Estimates for ideal, clean interfaces

| Formula | Functional | Remark | Work of separation W_sep [J/m2] |
|---|---|---|---|
| TiSi₂(001) [Fddd]/cubic CdO(100) stack | estimated r2SCAN+rVV10 | this method failed a lab check: work of separation | 1.8 |